Estimates for ideal, clean interfaces

According to estimated r²SCAN+rVV10, CoSn<sub>2</sub> (110) [I4/mcm]/LiTl (110) [Pm-3m] has a W<sub>sep</sub> of 1.28 J m-2. According to estimated r²SCAN+rVV10, LiZn (100) [Fd-3m]/MgB<sub>2</sub> (10-10) [P6/mmm] has a W<sub>sep</sub> of 2.77 J m-2. At the estimated r²SCAN+rVV10 level, R-3 Y6WO12(10-11) on P4mm BaTiO3(100) shows a W<sub>sep</sub> of 2.08 J m-2. According to estimated r²SCAN+rVV10, P63/mmc Zr(0001) on I4/mcm CuAl2(211) has a W<sub>sep</sub> of 3.45 J m-2. At the estimated r²SCAN+rVV10 level, Nb (111) [Im-3m]/SrHg (111) [Pm-3m] shows a W<sub>sep</sub> of 2.11 J m-2. At the estimated r²SCAN+rVV10 level, P-6m2 WC(11-20) on Pnma Sr2Ge(100) (remark: this method failed a lab check: work of separation) shows a W<sub>sep</sub> of 2 J m-2. According to estimated r²SCAN+rVV10, Li<sub>3</sub>PO<sub>4</sub> (100) [Pnma]/SrMg<sub>2</sub>Bi<sub>2</sub> (10-11) [P-3m1] has a W<sub>sep</sub> of 0.59 J m-2. At the estimated r²SCAN+rVV10 level, HoRh (111) [Pm-3m]/CrSb (0001) [P6<sub>3</sub>/mmc] shows a W<sub>sep</sub> of 3.09 J m-2.